Q: What does ML-r2SCAN+rVV10 give for the FeBr3 homobilayer (remark: this method failed a lab check)?
A: The work of separation W_sep is 0.20 J m-2.

Task: estimate the ML-r2SCAN+rVV10 result for the TiVS4 homobilayer (remark: this method failed a lab check).
Answer: work of separation W_sep 0.34 J m-2

Q: What does ML-r2SCAN+rVV10 give for bilayer Td-NbTe2 (remark: this method failed a lab check)?
A: The work of separation W_sep is 0.45 J m-2.

Q: What does ML-r2SCAN+rVV10 give for the CuTe homobilayer (remark: this method failed a lab check)?
A: The work of separation W_sep is 0.34 J m-2.

Task: estimate the ML-r2SCAN+rVV10 result for bilayer MoCu2S4 (remark: this method failed a lab check).
Answer: work of separation W_sep 0.28 J m-2

Q: What does ML-r2SCAN+rVV10 give for the Ta3IrSe8 homobilayer (remark: this method failed a lab check)?
A: The work of separation W_sep is 0.34 J m-2.

Q: What does ML-r2SCAN+rVV10 give for the BiSbTe3 homobilayer (remark: this method failed a lab check)?
A: The work of separation W_sep is 0.31 J m-2.

Task: estimate the ML-r2SCAN+rVV10 result for the Hf5P2O4 homobilayer (remark: this method failed a lab check).
Answer: work of separation W_sep 0.43 J m-2

Q: What does ML-r2SCAN+rVV10 give for bilayer NbO2Cl (remark: this method failed a lab check)?
A: The work of separation W_sep is 0.26 J m-2.

Q: What does ML-r2SCAN+rVV10 give for the Au2Se3O10 homobilayer (remark: this method failed a lab check)?
A: The work of separation W_sep is 0.40 J m-2.

Q: What does ML-r2SCAN+rVV10 give for the BiCoTe3 homobilayer (remark: this method failed a lab check)?
A: The work of separation W_sep is 0.41 J m-2.

Task: estimate the ML-r2SCAN+rVV10 result for the SbNbSe4 homobilayer (remark: this method failed a lab check).
Answer: work of separation W_sep 0.32 J m-2